A fitted model's guesses for real and hypothetical materials.

ML-HSE06 run on amorphous Ga8Sb8Se66Ge18 (remark: a learned potential made the glass) finished: predicted energy gap excluding band tails = 2.2 eV
ML-r²SCAN+rVV10 run on Cu1 Pt1 S3 Sb1 (0 0 1) (P2_12_12_1) finished: ionization energy = 5.2 eV
ML-HSE06 run on Cu2InAlTe4 (I-42m), Rh on In's site (remark: further charges may be stable) finished: E(1-/0) - E_VBM = 0.5 eV
ML-r²SCAN+U run on Fe1 Ga4 Mg1 O8 (Cm) (remark: without LO-TO splitting) finished: ω_max(Γ) = 719 cm⁻¹
ML-r2SCAN run on Al1 Hf1 In1 Sc1 (P4mm) finished: formation energy from the elements = -0.4 eV per atom
ML-r2SCAN run on Bi7As3Se6 (P-31m), (2-1-12) surface finished: ionization energy = 4.9 eV
ML-r²SCAN+rVV10 run on monolayer HfS2 on PdBi2 finished: unrelaxed W_sep = 0.4 J/m2
ML-r2SCAN run on As1 H1 La1 Nb1 (10-14) (R3m) finished: E_surf = 1.1 J/m2
ML-r²SCAN with hybrid band edges run on amorphous HfTiO4 on monolayer WSe2 (remark: a learned potential made the glass; this method failed a lab check) finished: conduction band offset (CBO, HfTiO4 relative to WSe2) = 0.3 eV
ML-r2SCAN run on In5As3O3 (Cm) finished: formation energy from the elements = -0.9 eV per atom
ML-r²SCAN with HSE06 band edges run on YB12 in contact with Si(111) (remark: this method failed a lab check) finished: ΦBn = 0.5 eV
ML-r²SCAN+rVV10 run on CuZn(110) on BAs(110) (zinc blende structure) (remark: this method failed a lab check) finished: ideal work of separation (W_sep) = 1.7 J/m2
ML-r²SCAN+rVV10 run on melt-quenched amorphous Al0.65Y0.28Sr0.07O1.47 (remark: a learned potential made the glass) finished: formation energy per atom = -3.4 eV per atom
ML-r²SCAN with hybrid band edges run on amorphous La0.8Ba0.2O0.85N0.37/GaN insulator-semiconductor interface (remark: a learned potential made the glass; this method failed a lab check) finished: conduction band offset (CBO, La0.8Ba0.2O0.85N0.37 relative to GaN) = 0.3 eV
ML-PBEsol run on Ca12 La4 Mg3 Sr1 (Pm) finished: ρ(300 K) = 122 μΩ-cm
ML-r2SCAN run on amorphous ZrO2 with a crystalline BeN metal gate (remark: a learned potential made the glass; this method failed a lab check) finished: effective metal work function = 3.8 eV
ML-HSE06 run on melt-quenched amorphous La0.55Si0.33Ta0.12O1.78 (remark: a learned potential made the glass) finished: predicted energy gap including band tails = 5.4 eV
ML-r²SCAN+rVV10 run on ML arsenene contacted by Ca2N finished: unrelaxed W_sep = 1.7 J/m2
ML-PBEsol run on Pt3Ag2 (R-3), (10-17) surface finished: E_surf = 1.5 J/m2
ML-r2SCAN run on Al9 Ir5 Ti1 (1 1 0) (Cm) finished: E_surf = 1.9 J/m2
ML-r²SCAN+rVV10 run on Os1 Pd1 Se3 (P-1) finished: formation energy from the elements = -0.2 eV per atom
ML-r2SCAN run on Ho1 Pt1 Sn1 (0 1 0) (Pnma) finished: work function Φ = 4.0 eV
ML-r²SCAN+rVV10 with HSE06 band edges run on HoAuSn(110) (F-43m) grown on CaS(100) (Fm-3m) (remark: 4f levels left out) finished: barrier height for holes going from HoAuSn to CaS = 2.7 eV
an ML model of the study of adsorption in HSE06 (starting from r²SCAN's structures) run on Co5 Ga1 Ni2 (1 0 0) (Amm2) finished: E_ads(Cl) from HSE06 = -1.3 eV
ML-r2SCAN run on ordered BaHf0.75Ti0.25O3 (P4/mmm) finished: rigidity modulus = 112 GPa
ML-HSE06 run on Cu2 Ge1 O5 (1 1 1) (P-1), from the bulk band edges finished: ionization energy = 8.0 eV
ML-r²SCAN+rVV10 run on Zn(0001) (P6_3/mmc)/ZnO(0001)B (P6_3mc) interface, coincidence cell 3 (remark: this method failed a lab check) finished: separation work = 1.5 J/m2
ML-r2SCAN run on Cu2PdTe6 (P21/c), Te and Pd on each other's sites, charge: 0 finished: E_f (close antisite pair) = 1.4 eV
ML-r²SCANh run on Hf1 O16 Po7 (C2/c) finished: predicted E_gap = 3.7 eV
ML-r²SCAN with HSE06 band edges run on Ta3B4 in contact with Si(111), with interfacial B (remark: this method failed a lab check) finished: ΦBn = 0.6 eV
ML-r²SCAN with HSE06 band edges run on Co2Si in contact with GaAs(110) (remark: this method failed a lab check) finished: ΦBn = 0.5 eV
an ML model of the study of adsorption in HSE06 (starting from r²SCAN's structures) run on Ti15Nb6N22 (C2), (100) surface finished: E_ads(Cl) from HSE06 = -1.7 eV